| formula | symmetry | case | functional | remark | result |
|---|---|---|---|---|---|
| MnSnF6 | #225 | (331) slab | ML-r²SCAN+U | - | specific surface energy 0.47 J/m2 |
| I4/mmm CaO2(001) on Pmn21 AgCu2PS4(110), fit 3 | - | - | ML-r²SCAN+rVV10 | this method failed a lab check | ideal work of separation 0.37 J/m2 |